Surrogate-model predictions (not first-principles results):

crystal	theory	remark	work of adhesion (at most twice the metal's surface energy) [J/m²]
Ti(0001) on Ca-ended CaZrO3(010) (orthorhombic perovskite structure)	ML-r2SCAN+rVV10	this method failed a lab check	1.91
Ta(110) on LaGaO3(120) (orthorhombic perovskite structure)	ML-r2SCAN+rVV10	this method failed a lab check	2.54
SnO<sub>2</sub> (100) (rutile structure)/TiN (001) interface	ML-r2SCAN+rVV10	this method failed a lab check	1.81
ScPO<sub>4</sub> (100) (zircon structure)/RuAl (110) interface	ML-r2SCAN+rVV10	this method failed a lab check	0.78
V<sub>2</sub>C (111) (ζ-Fe2N structure)/Co (0001) interface	ML-r2SCAN+rVV10	this method failed a lab check	3.82
NbSi<sub>2</sub> (11−21) (C40 structure)/Cr (110) interface	ML-r2SCAN+rVV10	this method failed a lab check	4.10
Co(0001) on SnO2(100) (rutile structure)	ML-r2SCAN+rVV10	this method failed a lab check	1.93
Mg(0001) on PbWO4(001) (scheelite structure)	ML-r2SCAN+rVV10	this method failed a lab check	0.70
ZrC (001) (rock salt structure)/Na (110) interface	ML-r2SCAN+rVV10	this method failed a lab check	0.53
Li<sub>2</sub>SiO<sub>3</sub> (100) (lithium metasilicate structure)/La (001) interface	ML-r2SCAN+rVV10	this method failed a lab check	0.68
TiN(001) on ReO3(110) (rhenium trioxide structure)	ML-r2SCAN+rVV10	this method failed a lab check	1.55
ZrO<sub>2</sub> (100) (polar orthorhombic hafnia structure)/Sc (0001) interface	ML-r2SCAN+rVV10	this method failed a lab check	2.86
ZrSiO<sub>4</sub> (100) (zircon structure)/Bi (0001) interface	ML-r2SCAN+rVV10	this method failed a lab check	0.358
Al-terminated Ti<sub>2</sub>AlC (0001) (211 MAX structure)/CuPd (110) interface	ML-r2SCAN+rVV10	this method failed a lab check	3.87
Au(111) on Mo-ended Mo3Si(110) (A15 structure)	ML-r2SCAN+rVV10	this method failed a lab check	2.39
TiN(001) on LaAlO3(11−20) (rhombohedral perovskite structure)	ML-r2SCAN+rVV10	this method failed a lab check	1.15